Machine-learning estimates for materials that may not exist (not first-principles results).

ML-r2SCAN run on ZnRh2O4 spinel, Rh–Zn exchange defect, charge: 0 finished: antisite pair formation energy (nearby sites) = 1.99 eV
ML-r2SCAN run on monoclinic Ba2Pd2In (space group #15), In–Pd exchange defect, charge: 0 finished: antisite pair formation energy (nearby sites) = 0.95 eV
ML-r2SCAN run on Zr5Ta5Ir4Pt4Rh2 (space group P4/mmm), Rh and Pt on each other's sites, charge: 0 finished: antisite pair formation energy (nearby sites) = -0.27 eV
ML-r2SCAN run on orthorhombic Re7Cu (space group #71), Cu–Re exchange defect, charge: 0 finished: antisite pair formation energy (nearby sites) = 0.55 eV
ML-r²SCAN+U run on tetragonal ZnTi2O4 (space group #88), Ti–Zn exchange defect, charge: 0 finished: antisite pair formation energy (nearby sites) = 1.01 eV
ML-r2SCAN run on orthorhombic LaPd5Ga2 (space group #71), Pd–Ga exchange defect, charge: 0 finished: antisite pair formation energy (nearby sites) = 1.15 eV
ML-r2SCAN run on cubic Cu6CaO8 (space group #225), Cu–Ca exchange defect, charge: 0 finished: antisite pair formation energy (nearby sites) = 2.77 eV
ML-r2SCAN run on hexagonal MnFe3 (space group #187), Mn–Fe exchange defect, charge: 0 finished: antisite pair formation energy (nearby sites) = -0.22 eV
ML-r2SCAN run on orthorhombic YWN2 (space group #62), W–Y exchange defect, charge: 0 finished: antisite pair formation energy (nearby sites) = 4.55 eV
ML-r2SCAN run on monoclinic ScAl3Sn4O16 (space group #7), Al–Sn exchange defect, charge: 0 finished: antisite pair formation energy (nearby sites) = 0.15 eV
ML-r2SCAN run on Lu3Cu4Sn4 (space group Immm), Sn and Lu on each other's sites, charge: 0 finished: antisite pair formation energy (nearby sites) = 2.88 eV
ML-r2SCAN run on orthorhombic ErRhGa (space group #62), Ga–Rh exchange defect, charge: 0 finished: antisite pair formation energy (nearby sites) = 1.28 eV